Surrogate-model predictions

According to estimated r2SCAN+rVV10, cubic cadmium oxide (100) with an orthorhombic KAs(001) overlayer has a work of separation of 0.52 J/m². At the estimated r2SCAN+rVV10 level, hexagonal cadmium selenide (11-20) with a cubic MgCu2(110) overlayer (remark: this method failed a lab check: work of separation) shows a work of separation of 1.38 J/m².